Surrogate-model predictions

Task: estimate the estimated r²SCAN+rVV10 result for the BaO(001)/Hf(0001) interface (remark: this method failed a lab check: a work of adhesion's change between two substrates).
Answer: ideal work of separation (W_sep) 1.46 J m⁻²

Q: What does estimated r²SCAN+rVV10 give for orthorhombic Sb2S3(100) deposited on GaSe(0001) [P63/mmc]?
A: The separation work is 0.2 J m⁻².